Task: estimate the ML-HSE06 result for SnBa2Sb4S10 (space group P42/mbc).
Answer: predicted VBM–CBM gap 1.69 eV

Q: What does ML-HSE06 give for PaSnP2PdRh (space group P1)?
A: The predicted VBM–CBM gap is 0.00 eV.

Q: What does ML-HSE06 give for CuSbOSe (space group Cc)?
A: The predicted VBM–CBM gap is 1.46 eV.

Task: estimate the ML-DD-r2SCANH with spin-orbit coupling result for Ba(IO3)2 (space group Pbcn).
Answer: predicted VBM–CBM gap 5.86 eV